## tetragonal Zr3Pd12Cd (P4/mmm, #123)
ML-r²SCAN results
free-carrier plasma frequency: 3.17 eV

## rhombohedral YIr3Si7 (R-3c, #167)
ML-r²SCAN results
free-carrier plasma frequency: 1.49 eV

## cubic La3InBi (Pm-3m, #221)
ML-r2SCAN+rVV10 results
free-carrier plasma frequency: 2.72 eV

## Fe2NbAl (P4/mmm)
ML-r²SCAN results
free-carrier plasma frequency: 2.25 eV